To the reader: each result here is what a machine-learned model estimates the named functional would give, not a calculation or measurement. Some random noise has been added.

Here the interfacial segregation energy for the Cl interstitial at the junction of ZrSi and Si(110) (remark: an idealized interface) is given by ML-r2SCAN as -2.92 eV.
If you need the dopant segregation energy for an interstitial H atom at the plane of contact between Pt5Ga3 and Si(001) (remark: an idealized interface), ML-r2SCAN gives -0.6 eV.
If you need the solute segregation energy (energy with the dopant at its preferred interface site less that with it in the semiconductor) for the As_Si substitutional defect at the interface of Si(110) with an overlayer of NbGe2 (remark: an idealized interface), ML-r2SCAN gives -0.82 eV.
The ML-r2SCAN data give the segregation energy per atom (most stable interface position minus a position inside the semiconductor) for interstitial Mn at the interface of Ge(001) with an overlayer of amorphous Zr0.8Sc0.2O1.9 (remark: an idealized interface; a learned potential made the glass) as about -1.1 eV.
